Wherever a method is named below, the value is a machine-learned estimate of what it would give, not a calculation or measurement. Some random noise has been added.

Note on the Fe interstitial next to B at an interstitial site in SiGe (F-43m): binding energy (cost of moving the two defects far apart, all species neutral) with ML-HSE06 is 2.3 eV.
Result for a vacancy whose nearest neighbours include one C and two Ge in Si (remark: all defects neutral), ML-HSE06 level, total vacancy-dopant binding energy: 1.5 eV.
We report the ML-HSE06 stepwise interstitial binding energy for the complex formed when one Al atom in an interstitial position joins a vacancy with two Te on neighbouring lattice sites in Ge (Fd-3m) (remark: all defects neutral) as about 3.2 eV.
The ML-HSE06 number for the total binding energy of a complex of one vacancy and one S and three Se on adjoining lattice sites in Si (remark: all defects neutral) is 10.8 eV.
Evaluating the total neutral-cluster binding energy for a single BAs3V defect in Ge with ML-HSE06 gives about 4.4 eV.
The entry for an interstitial Ni atom added to the ZnV complex in silicon records the ML-HSE06 interstitial trapping energy (energy before capture minus energy after, neutral charge states throughout) as about 2.8 eV.
The value we adopt for the ML-HSE06 defect-pair binding energy of the Sc interstitial and O at an interstitial site in adjacent positions in the SiGe lattice (remark: all defects neutral) is 1.2 eV.
Based on ML-HSE06, the stepwise interstitial binding energy for the complex formed when one Pd atom in an interstitial position joins a vacancy decorated with three Sn on adjacent substitutional sites in Si (remark: all defects neutral) is estimated at 1.7 eV.
The value we adopt for the ML-HSE06 total complex binding energy (summed formation energies of the neutral constituents minus that of the neutral cluster) of a vacancy whose nearest neighbours include three Al and one Bi in silicon is 5.3 eV.
Our ML-HSE06 estimate of the incremental binding energy (separate cluster and interstitial minus the combined complex, all neutral) for silicon containing a single Cr interstitial attached to a vacancy whose nearest neighbours include two Sb is 2.4 eV.
Property: pair stabilization energy (energy saved by combining two neutral defects into a neutral complex); system: a complex of substitutional Se on the Si site and an extra Ag atom between lattice sites at nearest-neighbour separation in SiGe, ordered as zinc blende (the real alloy is random); ML-HSE06 value: 1.10 eV.
This section concerns the first-neighbour pair formed by Pt at an interstitial site and the Fe_Ge substitutional defect in germanium (remark: all defects neutral), whose pairwise binding energy in ML-HSE06 is 1.6 eV.
According to ML-HSE06, the total complex binding energy (summed formation energies of the neutral constituents minus that of the neutral cluster) for a vacant site bordered by one Ge and one P in substitutional positions in Si (Fd-3m) equals 2.18 eV.
With ML-HSE06, the interstitial binding energy (relative to the existing neutral cluster and a distant neutral interstitial, positive if bound) for Ge containing the S_i defect attached to the Se4V cluster is 1.54 eV.
ML-HSE06 trapping energy (energy released when the neutral cluster binds one more neutral interstitial) for silicon containing a single O interstitial attached to the Be2V cluster: 2.9 eV.
As for an interstitial N atom and the O_Si substitutional defect side by side in SiGe, the pair binding energy (energy of the isolated neutral defects minus that of the neutral pair) with ML-HSE06 comes out at about 2.03 eV.
The ML-HSE06 number for the incremental binding energy (separate cluster and interstitial minus the combined complex, all neutral) of Ge (Fd-3m) containing an interstitial Ta atom attached to a dopant-vacancy complex of composition Zn3V is 2.28 eV.
